Calculated results with some random noise added

| formula | space group | case | theory | remark | result |
|---|---|---|---|---|---|
| monoclinic HfZrO$_4$ | Pc | (Ti$_{\mathrm{Hf}}$–Sr$_{\mathrm{Hf}}$) defect complex, compositionally ordered alloy | approximate hybrid DFT (HSE06) | the host may rearrange around Sr_Hf–Ti_Hf(0) | pair binding energy for Sr$_{\mathrm{Hf}}^{0}$ + Ti$_{\mathrm{Hf}}^{0}$ → (Sr$_{\mathrm{Hf}}$–Ti$_{\mathrm{Hf}}$)$^{0}$ (positive if bound) 0.45 eV |
| Si | - | (V$_{\mathrm{Si}}$–P$_{\mathrm{Si}}$) defect complex | approximate hybrid DFT (HSE06) | - | transition level ε(0/-) measured from the VBM 1.34 eV |